Machine-learning estimates, not calculations

According to ML-HSE06, the nearest-neighbour configuration of a single Fe atom replacing Hf and an empty Hf lattice site in monoclinic HfO2 [P21/c] has a stabilization energy of the pair in Fe_Hf(-1) + v_Hf(-3) → Fe_Hf–v_Hf(-4) of -0.01 eV.
According to surrogate HSE06, the Pd_C-Cl_i pair in 3C-SiC (remark: shallow levels aren't counted) has a 0/-1 level below the conduction band minimum of 0.58 eV.
At the surrogate HSE06 level, Mg replacing an In atom beside Be substituting for In in bixbyite In2O3 shows a neutral complex dissociation energy of 0.93 eV.
According to ML-estimated HSE06, a nearest-neighbor pair of S substituting for O and P replacing a Ge atom in rutile GeO2 has an equilibrium binding energy at the conduction band's bottom of 0.64 eV.
According to estimated HSE06, an interstitial vanadium atom paired with an interstitial Li atom in rutile titanium dioxide [P42/mnm] has an association energy (neutral pair from neutral constituents, positive if bound) of 0.13 eV.
According to ML-HSE06, the Pd_Si-S_Si pair in silicon (remark: shallow levels aren't counted) has a transition level above valence band (+1/0) of 0.67 eV.
According to ML-HSE06, interstitial Mn in charge state +3 in Cu2O (cuprite) has a hopping barrier for long-range diffusion of 0.67 eV.
According to surrogate HSE06, the Ga_O-Sn_Al pair in α-Al2O3 (remark: shallow levels aren't counted) has a -1/-2 charge-state transition energy above the VBM of 6.54 eV.